{"formula": "ordered Sr0.2Ca0.8Te", "sg": "I4/mmm", "xc": "ML-r2SCAN+rVV10 shifted to the HSE06 gap", "long-wavelength Δn": 0.0015}
{"formula": "Sn5Cr3O12Cl", "sg": "P63", "xc": "ML-r2SCAN+U shifted to the HSE06 gap", "long-wavelength Δn": 0.034}
{"formula": "LiSrYSe3", "sg": "Cmcm", "xc": "ML-r2SCAN+rVV10 shifted to the HSE06 gap", "long-wavelength Δn": 0.049}
{"formula": "C16H6O10V2", "sg": "I4122", "xc": "ML-r2SCAN+rVV10 shifted to the HSE06 gap", "long-wavelength Δn": 0.221}
{"formula": "Tl3YSb2Se6", "sg": "P4/mmm", "xc": "ML-r2SCAN shifted to the HSE06 gap + SOC", "long-wavelength Δn": 0.098}
{"formula": "Nb3SbP6O24", "sg": "R3", "xc": "ML-r2SCAN shifted to the HSE06 gap", "long-wavelength Δn": 0.0181}
{"formula": "C8H8BrN3O2S", "sg": "P-1", "xc": "ML-r2SCAN+rVV10 shifted to the HSE06 gap", "long-wavelength Δn": 0.38}
{"formula": "Cs4In3RuClO12", "sg": "Ccc2", "xc": "ML-r2SCAN shifted to the HSE06 gap", "long-wavelength Δn": 0.101}
{"formula": "BaSi7As10", "sg": "P1", "xc": "ML-r2SCAN shifted to the HSE06 gap", "long-wavelength Δn": 0.089}
{"formula": "Ba4Pt3O10", "sg": "Cmce", "xc": "ML-r2SCAN shifted to the HSE06 gap", "long-wavelength Δn": 0.124}
{"formula": "KCuZrTe3", "sg": "P21/m", "xc": "ML-r2SCAN+rVV10 shifted to the HSE06 gap", "long-wavelength Δn": 0.71}
{"formula": "MgZr2Ge2O9", "sg": "C2", "xc": "ML-r2SCAN shifted to the HSE06 gap", "long-wavelength Δn": 0.059}